Output of a DFT surrogate for known or invented materials.

With ML-r²SCAN+rVV10, we obtain for 2L-LaCl(OH)₂ (remark: this method failed a lab check) an interlayer separation energy of 0.67 J m⁻².
Calculations on the Mo(Zn) alloy at 450 K with ML-r2SCAN meta-GGA yield a GB segregation free energy of -0.6 eV.